Properties predicted by machine learning for materials that may not exist:

* bilayer VO2Br: ML-r2SCAN+rVV10 (remark: this method failed a lab check) work of adhesion 0.24 J/m²
* bilayer CoSb₂O₃Cl₂: ML-r2SCAN+rVV10 (remark: this method failed a lab check) work of adhesion 0.30 J/m²
* bilayer GaOCl: ML-r2SCAN+rVV10 (remark: this method failed a lab check) work of adhesion 0.21 J/m²
* bilayer LaIrI: ML-r2SCAN+rVV10 (remark: this method failed a lab check) work of adhesion 0.26 J/m²
* bilayer MoMgSeO₆: ML-r2SCAN+rVV10 (remark: this method failed a lab check) work of adhesion 0.46 J/m²
* bilayer SnTe2: ML-r2SCAN+rVV10 (remark: this method failed a lab check) work of adhesion 0.32 J/m²
* bilayer AlS: ML-r2SCAN+rVV10 (remark: this method failed a lab check) work of adhesion 0.23 J/m²
* bilayer CoCl₃: ML-r2SCAN+rVV10 (remark: this method failed a lab check) work of adhesion 0.21 J/m²
* bilayer Sr₂FeO₃Br: ML-r2SCAN+rVV10 (remark: this method failed a lab check) work of adhesion 0.32 J/m²
* bilayer ZrTeAs: ML-r2SCAN+rVV10 (remark: this method failed a lab check) work of adhesion 0.41 J/m²
* bilayer HfNCl: ML-r2SCAN+rVV10 (remark: this method failed a lab check) work of adhesion 0.25 J/m²
* bilayer Zn2Ga2Te5: ML-r2SCAN+rVV10 (remark: this method failed a lab check) work of adhesion 0.28 J/m²
* ZrNI bilayer (space group No. 59): ML-r2SCAN+rVV10 (remark: this method failed a lab check) work of adhesion 0.26 J/m²
* bilayer GeTe: ML-r2SCAN+rVV10 (remark: this method failed a lab check) work of adhesion 0.34 J/m²
* bilayer ZrTe₂: ML-r2SCAN+rVV10 (remark: this method failed a lab check) work of adhesion 0.32 J/m²
* bilayer FeI₃: ML-r2SCAN+rVV10 (remark: this method failed a lab check) work of adhesion 0.21 J/m²